According to ML-r²SCAN+rVV10, monolayer WSi2N4 on TaN(100) has an unrelaxed interfacial cleavage energy of 0.76 J/m². According to ML-r²SCAN+rVV10, monolayer SnSe on IrO2(110) has an unrelaxed interfacial cleavage energy of 2.49 J/m². According to ML-r²SCAN+rVV10, monolayer SnS on a RhTe₂ electrode has an unrelaxed interfacial cleavage energy of 0.40 J/m². At the ML-r²SCAN+rVV10 level, monolayer PdSe₂ on a PtTe electrode shows an unrelaxed interfacial cleavage energy of 0.32 J/m².